Calculated results with some random noise added

wurtzite gallium nitride, complex formed by a native nitrogen interstitial and an oxygen-for-nitrogen substitution
functional: approximate HSE
remark: the host may rearrange around O_N–N_i(+1)
Eb (positive = bound) for O_N⁺ + N_i⁰ → (O_N-N_i)⁺: 0.44 eV